Estimated by a model fitted to DFT

Formula, Theory, Work per unit area to separate the interface into two free surfaces [J m-2]
film of NiAl(110) on LaH2(111), estimated r2SCAN+rVV10, 1.79